Formula	Space group	System	Functional	Remark	Result
Sc₅Zn₈In₂Pt₃	C2/m	(131)-oriented surface	ML-r2SCAN	-	γ_surf 1.29 J/m^2
InGdSeBr	R3̄m	-	ML-r²SCAN+rVV10	-	bulk modulus K 23.8 GPa
TiNb5O4	R-3m	-	ML-r2SCAN	-	predicted band gap E_g 0.00 eV
amorphous Ga0.8Si0.2N1.07 on Si	-	-	ML-r²SCAN with hybrid band edges	a learned potential made the glass; this method failed a lab check	electron tunneling barrier 0.09 eV
Sr₅Ta₆O₂₀	Cm	(111)-oriented surface, from the bulk band edges	ML-r2SCAN	-	ionisation energy 5.77 eV
Sn3Rh2Cu	R-3m	-	ML-r2SCAN	-	ω_p 5.24 eV
Fe (111) contact to ferroelectric orthorhombic ZrO₂ (100)	-	-	ML-r²SCAN+rVV10 with HSE06 band edges	this method failed a lab check	electron barrier height 1.32 eV
KSc₂S₃	P3̄m1	(011̄2)-oriented surface	ML-r2SCAN	-	γ_surf 0.45 J/m^2
I4/mmm Sr4P2O(101) on P-3m1 Hf2N2S(01-11)	-	-	ML-r²SCAN+rVV10 with HSE06 band edges	-	valence-band offset (film minus the substrate) 0.59 eV
KCoP₃O₉	P6̄c2	-	ML-r²SCAN+U+rVV10	-	effective mass of electrons 38 m₀
La₆CoIr₂Si	R3	-	ML-r2SCAN	-	predicted band gap E_g 0.00 eV
Y₃Zr₂Cu₃Te₆	P3m1	-	ML-r2SCAN	-	bulk modulus K 71 GPa
amorphous In35Zn33Sn32 oxide	-	-	ML-r²SCAN+rVV10	a learned potential made the glass	Young's modulus (Y) 111 GPa
a-SiO₂/a-HfO₂ (oxide layer: 50% Al + 50% Mg, 10.9×10¹⁴ cations/cm²)	-	-	ML-r2SCAN	a learned potential made the glass; this method failed a lab check; the HfO2 is largely crystalline	V_th shift -0.129 V
Sr3Ag4Sn2	C2/m	-	ML-r2SCAN	-	E_f -0.44 eV per atom
I-42d CaGeN2(001) on P21/c As2S3(010)	-	-	ML-r²SCAN+rVV10 with HSE06 band edges	-	valence-band offset (film minus the substrate) -0.22 eV
Pb₂WF₈	P1̄	temp. 300 K	ML-r²SCAN+U	-	phonon thermal conductivity of the isotopically pure crystal 0.87 W m-1 K-1
Ac₃AlO₆	P2₁/c	-	ML-r²SCAN+U	-	shear modulus 48.3 GPa
HfGa on amorphous HfO2 with 7 O/nm² between them	-	-	ML-r2SCAN	a learned potential made the glass; this method failed a lab check	Φ_m,eff 3.82 eV
La₃Mn₂₁Fe₈Si₃₂	C2/c	-	ML-r2SCAN	without LO-TO splitting	maximum zone-center phonon frequency (no LO-TO splitting) 477 1/cm
PtBi2	Fm-3m	-	ML-r²SCAN+D3	-	bulk modulus K 91 GPa
1L phosphorene contacted by graphite	-	-	ML-r²SCAN+rVV10	-	unrelaxed work of separation W_sep 0.34 J/m^2
Ni₂PtO₄	Imma	-	ML-r2SCAN	-	effective mass (holes) 1.99 m₀
amorphous Zn₀.₅Zr₀.₃₇B₀.₁₃O₁.₄₃₅	-	-	ML-r²SCAN+rVV10	a learned potential made the glass	Young's modulus (Y) 106 GPa
Ba₂La₂Sb₃	I2₁3	(100)-oriented surface	ML-r²SCAN+rVV10	-	γ_surf 0.75 J/m^2
Sc₄Pd₂AuZn	R3̄m	-	ML-r2SCAN	-	ω_p 4.92 eV
B2 FeSi	-	(Fe_Si + Si_Fe) defect complex, charge: 0	ML-r2SCAN	-	swap energy ΔE_swap for two nearby atoms 3.98 eV
Sc6AlCuSn2Pd2	P4/mmm	-	ML-PBEsol	-	shear modulus 36.6 GPa
Tl₂KV₃F₁₂	P1̄	-	ML-HSE06	-	predicted band gap E_g 2.76 eV
Tb₃InS₆	P2/c	-	ML-r2SCAN	-	shear modulus 35.5 GPa
NiAl (110)/C49-structured TiSi₂ (111)	-	-	ML-r²SCAN+rVV10	this method failed a lab check	work of separation 2.50 J/m^2
junction between InP₀.₉₃₇₅As₀.₀₆₂₅ and GaSb grown on GaSb(001)	-	-	ML-HSE06 + SOC	this method failed a lab check	valence-band offset (first layer minus the second layer) -0.78 eV